Estimates, from a fitted model

For each compound: ML-estimated highest phonon frequency ω_max [cm⁻¹]; ML-estimated formation enthalpy [eV per atom]
Ag0.03Cu1.77S 324, -0.26
ErFeAsO 499, -1.93
CuAl4H6O5 2004, -1.73
Ag3InS3 322, -0.36
CuAg(WO4)2 952, -1.69
ClF5 879, -0.71
BaNa4BAs3 869, -0.59
CsAgN2 1525, 0.14
Ba2CdCrO6 837, -2.37
Li3Eu2Fe3Ag2Sb5 317, -0.50
Fe2SeO6 873, -1.28
Mg2As0.98P1.02O7 1208, -2.55
Ga4C3 746, 0.16
Ru2O3 653, -1.00
Ti1.86Fe0.14CuS4 394, -1.21
Er0.05Sc1.95O3 698, -3.97